Estimates for ideal, clean interfaces

NdTe(100) on top of MgTa₂O₆(100) was studied in ML-estimated r²SCAN+rVV10 (remark: this method failed a lab check: work of separation), where its ideal work of separation equals 1.2 J/m².
Fm-3m Pt(110) on Pm-3m HfRu(100) was studied in ML-estimated r²SCAN+rVV10, where its ideal work of separation equals 6.3 J/m².
Within ML-estimated r²SCAN+rVV10, CuAu(110) on top of NiCl₂(0001) (remark: this method failed a lab check: work of separation) is found to have an ideal work of separation of 0.4 J/m².
the Sr(111)/N-terminated MoN(112̄0) interface was studied in ML-estimated r²SCAN+rVV10 (remark: this method has passed no lab check, and failed one on pairs that react), where its ideal work of separation equals 2.3 J/m².
Within ML-estimated r²SCAN+rVV10, Ti₃Al(202̄1) on top of CaTiSiO₅(100) (remark: this method failed a lab check: work of separation) is found to have an ideal work of separation of 2.1 J/m².
Fm-3m Pt(100) on P63mc CdS(0001)A was studied in ML-estimated r²SCAN+rVV10 (remark: this method failed a lab check: work of separation), where its ideal work of separation equals 2.1 J/m².
Within ML-estimated r²SCAN+rVV10, P63/mmc Mg(0001) on Pm-3m LiTl(100) is found to have an ideal work of separation of 1.1 J/m².
Within ML-estimated r²SCAN+rVV10, FePt(001) on top of Ca₃WO₆(001) (remark: this method failed a lab check: work of separation) is found to have an ideal work of separation of 1.4 J/m².
MnSb(101̄0) on top of TaAs(101) was studied in ML-estimated r²SCAN+rVV10, where its ideal work of separation equals 2 J/m².
the Ru(0001)/Li₂O(111) interface was studied in ML-estimated r²SCAN+rVV10 (remark: this method failed a lab check: a work of adhesion's change between two substrates), where its ideal work of separation equals 0.8 J/m².
Within ML-estimated r²SCAN+rVV10, PaN(100) on top of Nb₄O₅(100) is found to have an ideal work of separation of 3 J/m².
ZnTe(110) on top of InN(112̄0) was studied in ML-estimated r²SCAN+rVV10, where its ideal work of separation equals 0.9 J/m².
Ti₄O₅(101) on top of AgScSe₂(0001) was studied in ML-estimated r²SCAN+rVV10 (remark: this method failed a lab check: work of separation), where its ideal work of separation equals 1.8 J/m².
Within ML-estimated r²SCAN+rVV10, PdCoO₂(011̄5) on top of Pd₃Sn(100) is found to have an ideal work of separation of 2.6 J/m².
Within ML-estimated r²SCAN+rVV10, ZrSi(001) on top of Ni₂In₃(0001) is found to have an ideal work of separation of 2 J/m².
NbP(001) on top of Re(0001) was studied in ML-estimated r²SCAN+rVV10, where its ideal work of separation equals 4.9 J/m².